Machine-learning estimates, not calculations

{"compound": "Pm-3m Ni3Si(110) on Fm-3m NaCl(110)", "method": "estimated r²SCAN+rVV10", "remark": "this method failed a lab check: work of separation", "work of separation [J/m²]": 0.85}
{"compound": "Hf(0001) on top of zircon-structured YPO4(100)", "method": "estimated r²SCAN+rVV10", "remark": "this method failed a lab check: a work of adhesion's change between two substrates", "work of separation [J/m²]": 1.48}
{"compound": "P-3m1 Ti2O(01-11) on I4/mmm In(101)", "method": "estimated r²SCAN+rVV10", "work of separation [J/m²]": 2.06}
{"compound": "CaZnF4(001) with a LuMg(100) overlayer", "method": "estimated r²SCAN+rVV10", "remark": "this method failed a lab check: work of separation", "work of separation [J/m²]": 2.58}
{"compound": "Nb4O5(100) with a RuB2(001) overlayer", "method": "estimated r²SCAN+rVV10", "work of separation [J/m²]": 5.04}
{"compound": "I4/m Ti5Se4(100) on I4/mcm W5Si3(110)", "method": "estimated r²SCAN+rVV10", "work of separation [J/m²]": 1.74}
{"compound": "ZnO(11-20) with a PrScO3(100) overlayer", "method": "estimated r²SCAN+rVV10", "work of separation [J/m²]": 1.59}
{"compound": "Fd-3m YNi2(100) on P4/nmm BaHBr(001)", "method": "estimated r²SCAN+rVV10", "remark": "this method failed a lab check: work of separation", "work of separation [J/m²]": 0.55}
{"compound": "Ce(111) on top of orthorhombic perovskite-structured CaTiO3(100)", "method": "estimated r²SCAN+rVV10", "remark": "this method failed a lab check: a work of adhesion's change between two substrates", "work of separation [J/m²]": 1.99}
{"compound": "R32 Ni3Se2(10-11) on P4/mmm SrNb4O6(001)", "method": "estimated r²SCAN+rVV10", "work of separation [J/m²]": 1.35}
{"compound": "Sr2B2O5(100) with a Ca(110) overlayer", "method": "estimated r²SCAN+rVV10", "remark": "this method failed a lab check: work of separation", "work of separation [J/m²]": 0.75}
{"compound": "MgS(100) with a MgTiO3(0001) overlayer", "method": "estimated r²SCAN+rVV10", "work of separation [J/m²]": 0.61}